ML estimates for possibly hypothetical materials

Q: What does ML-r2SCAN give for BaLa₂S₂F₄ in I4/mmm, No. 139?
A: The hole mass is 1.01 m_e.

Q: What does ML-r2SCAN+U give for PtTa₂(P₂O₇)₃ in P2₁/c, No. 14?
A: The hole mass is 17.4 m_e.

Task: estimate the ML-r2SCAN+rVV10 result for La₂TeS₂ in Immm, No. 71.
Answer: hole mass 0.98 m_e

Task: estimate the ML-r2SCAN+U result for CaEuFeTaO6 in Pc.
Answer: hole mass 26.7 m_e

Task: estimate the ML-r2SCAN+rVV10 result for C₆H₆BrO₂PSn in P1̄, No. 2.
Answer: hole mass 4.6 m_e

Q: What does ML-r2SCAN give for SrBe₂AsP in I4mm, No. 107?
A: The hole mass is 0.41 m_e.

Q: What does ML-r2SCAN give for Ra₂GdNbO₆ (radium gadolinium niobium oxide) in C2/m, No. 12?
A: The hole mass is 2.57 m_e.

Q: What does ML-r2SCAN+rVV10 give for Fr₄Sr₂Ca₅Bi₄P₂ in Pmc2₁, No. 26?
A: The hole mass is 0.92 m_e.

Task: estimate the ML-r2SCAN result for PdCd₇P₁₆ (palladium cadmium phosphide) in P1, No. 1.
Answer: hole mass 0.82 m_e

Task: estimate the ML-r2SCAN+U+rVV10 result for CsMgNiCl₆ (cesium magnesium nickel chloride) in C2, No. 5.
Answer: hole mass 8.9 m_e

Task: estimate the ML-r2SCAN+rVV10 result for K₃CaAg₂Au₃S₈ in P2₁/c, No. 14.
Answer: hole mass 1.34 m_e

Q: What does ML-r2SCAN+rVV10 give for Na₂LaInF₆ (sodium lanthanum indium fluoride) in R3, No. 146?
A: The hole mass is 5.7 m_e.